We used a machine-learned model to estimate what the named method would give for every value below; these are not calculations or measurements. Some random noise has been added.

The pairing energy for neutral pair from neutral constituents (energy cost of separating the pair) for In on Ge's site next to interstitial F in diamond-cubic Ge (Fd-3m), according to surrogate DFT-HSE06, is 0.9 eV.
For Ta (110) in contact with AlF3 (10-10) across an interface containing O at 0.88 monolayer coverage (remark: not checked against measurements), the interfacial work of separation at the surrogate DFT-r2SCAN level of theory is 0.06 J/m^2.
Next is the Ir (111)/Pt-ended PtCoO2 (0001) boundary decorated with S at 6.3 atoms per nm² (remark: this method has passed no lab check, and failed one on pairs that react), where surrogate r²SCAN+rVV10 puts the work of separation after relaxation at 2.3 J/m^2.
The surrogate DFT-HSE06 functional places the binding energy (positive if they attract) (between neutral defects) for a complex of interstitial Li and Si on the O site in rutile tin dioxide (P4₂/mnm) at about -0.4 eV.
Surrogate DFT-r2SCAN dopant segregation energy (positive if the dopant prefers the semiconductor interior to every interface site) for B at a site normally held by Si in the interfacial region of Re/SiGe (100) (remark: an idealized interface): about -1.42 eV.
Our surrogate DFT-r2SCAN estimate of the relaxed interfacial work of separation for In (101)/Nb-ended NbB2 (0001) with 6.7e14 O atoms per square centimetre between film and substrate (remark: not checked against measurements) is about 1.15 J/m^2.
Checked the surrogate DFT-r2SCAN relaxed separation work (lower of the values for leaving the impurity on the film or on the substrate) for the Ir (111)/Ta2O5 (110) junction incorporating 8.2 atoms of Cl per square nanometre (remark: not checked against measurements) and got 0.26 J/m^2.
The entry for the Cu (111)/NiGe (111) interface after the addition of an amount of O equivalent to 0.20 ML (remark: not checked against measurements) records the surrogate DFT-r2SCAN work of adhesion (energy per area to part the interface into relaxed surfaces, leaving the impurity where the energy is lower) as 1.54 J/m^2.
For C on F's site next to interstitial Ti in CaF2 (Fm-3m), the E_bind (neutral pair from neutral constituents, positive if bound) expected from surrogate DFT-HSE06 is 6.1 eV.
